Estimated by a model fitted to DFT

Formula & Method & Remark & Result \\
\hline
Ti5Si4(100) grown on AgScSe2(10-10) & ML-predicted r2SCAN+rVV10 & this method failed a lab check: work of separation & interface separation energy 2.21 J m⁻² \\
Co2MnSi(110) grown on Nb2B3(010) & ML-predicted r2SCAN+rVV10 & - & interface separation energy 4.13 J m⁻² \\
ZrSi2(010) grown on ZrH2(112) & ML-predicted r2SCAN+rVV10 & - & interface separation energy 2.74 J m⁻² \\
Pm-3m NbIr3(100) on F-43m AlP(100) & ML-predicted r2SCAN+rVV10 & this method failed a lab check: work of separation & interface separation energy 4.29 J m⁻² \\
Co(0001)/Hf-terminated HfB2(0001) & ML-predicted r2SCAN+rVV10 & this method has passed no lab check, and failed one on pairs that react & work of interfacial separation per unit area 5.18 J m⁻² \\
PtCoO2(01-12) grown on ScAl3(100) & ML-predicted r2SCAN+rVV10 & - & interface separation energy 3.16 J m⁻² \\
RuAl(110) grown on AgInO2(01-12) & ML-predicted r2SCAN+rVV10 & this method failed a lab check: work of separation & interface separation energy 2.04 J m⁻² \\
R-3m Sr3P2O8(01-12) on P21/c LaTaO4(001) & ML-predicted r2SCAN+rVV10 & - & interface separation energy 1.87 J m⁻² \\
TiAl(101)/TiN(110) & ML-predicted r2SCAN+rVV10 & this method has passed no lab check, and failed one on pairs that react & work of interfacial separation per unit area 3.48 J m⁻² \\
I4/mmm NbPd3(101) on Fm-3m CoSi2(110) & ML-predicted r2SCAN+rVV10 & - & interface separation energy 3.84 J m⁻² \\
Mo2B(101) grown on FePt(001) & ML-predicted r2SCAN+rVV10 & - & interface separation energy 5.13 J m⁻² \\
LaOCl(001) grown on MgSb2O6(001) & ML-predicted r2SCAN+rVV10 & - & interface separation energy 0.55 J m⁻² \\
Ba2Nb5O9(001) grown on ZrSi(010) & ML-predicted r2SCAN+rVV10 & - & interface separation energy 1.21 J m⁻² \\
Pnma ScAlO3(100) on Fm-3m Ar(100) & ML-predicted r2SCAN+rVV10 & - & interface separation energy 0.2 J m⁻² \\
Fd-3m HfW2(100) on P4/nmm CuMnAs(001) & ML-predicted r2SCAN+rVV10 & - & interface separation energy 4.51 J m⁻² \\
PrHg(111) grown on Ru5Si3(100) & ML-predicted r2SCAN+rVV10 & - & interface separation energy 3.5 J m⁻² \\